Q: What does ML-r2SCAN+rVV10 with HSE06 band edges give for the CaO(110) (rock salt type)–Al(111) interface?
A: The electron barrier is 1.26 eV.